# A fitted model's guesses for possibly hypothetical materials (not simulated directly)

AgGaGe24S3Te23 (C2); ML-r²SCAN+rVV10; net spin moment: 0.000 μB per atom
Ti-Nb-Mo compound Ti2NbMo (P4/mmm); ML-r2SCAN; solar absorptance αs (opaque): 33.9 %
Ag4Al3As8InK8 (P222); ML-r²SCAN+rVV10; n-type DOS effective mass: 0.239 m₀
Ca2YPtN3 (P21/m); ML-r2SCAN; net spin moment: 0.000 μB per atom